Estimates for ideal, clean interfaces

Crystal & Theory & Remark & Work of separation [J/m2] \\
\hline
lead zirconate (100) with a copper aluminum ditelluride (110) overlayer & ML-predicted r²SCAN+rVV10 & - & 0.9 \\
Pnma Cr3C2(001) on Fm-3m ThP(100) & ML-predicted r²SCAN+rVV10 & - & 2.8 \\
lithium phosphate (101) with a diplatinum silicide (100) overlayer & ML-predicted r²SCAN+rVV10 & this method failed a lab check: work of separation & 0.7 \\
tantalum triselenide (001) with a palladium diarsenide (110) overlayer & ML-predicted r²SCAN+rVV10 & - & 0.7 \\
copper zinc germanium sulfide (103) with an iridium (111) overlayer & ML-predicted r²SCAN+rVV10 & this method failed a lab check: work of separation & 2.1 \\
ruthenium (0001) coating on Si-terminated 312 MAX-structured titanium silicon carbide (0001) & ML-predicted r²SCAN+rVV10 & this method has passed no lab check, and failed one on pairs that react & 5.1 \\
magnesium (0001) with a Ti$_2$GaN (0001) overlayer & ML-predicted r²SCAN+rVV10 & - & 2.7 \\
I4/m Nb21S8(110) on R-3 CaPdF6(01-12) & ML-predicted r²SCAN+rVV10 & this method failed a lab check: work of separation & 5.8 \\
silver gallium telluride (101) with a Pt$_2$Ge$_3$ (100) overlayer & ML-predicted r²SCAN+rVV10 & this method failed a lab check: work of separation & 1.4 \\
P63/mcm Hf5Ge3(10-10) on I-4 Zr3Te(110) & ML-predicted r²SCAN+rVV10 & - & 3.8 \\
Pm-3m FeNi3(111) on I-42d SiO2(101) & ML-predicted r²SCAN+rVV10 & this method failed a lab check: work of separation & 2.2 \\
barium bromide (001) with a hexagonal molybdenum disulfide (0001) overlayer & ML-predicted r²SCAN+rVV10 & - & 0.3 \\
P63/mmc Hf(10-10) on Pbcm TlF(100) & ML-predicted r²SCAN+rVV10 & this method failed a lab check: work of separation & 1.2 \\
strontium (001) coating on anti-rutile-structured dititanium nitride (110) & ML-predicted r²SCAN+rVV10 & this method has passed no lab check, and failed one on pairs that react & 1.5 \\
ruthenium (10$\bar{1}$0) with a Cu$_3$Sn (021) overlayer & ML-predicted r²SCAN+rVV10 & - & 4.2 \\
TbMg (110) with an Ag$_3$Sn (100) overlayer & ML-predicted r²SCAN+rVV10 & - & 2 \\